Surrogate-model predictions

ML-HSE06 run on rutile SnO2, Cl on O's site next to Na on Sn's site finished: binding energy associated with Cl_O(+1) + Na_Sn(+1) → Cl_O–Na_Sn(+2) = 2.04 eV
ML-predicted HSE06 run on β-Ga2O3, interstitial Cl next to interstitial Li finished: complex binding energy, Cl_i(+1) + Li_i(+1) → Cl_i–Li_i(+2) = -0.08 eV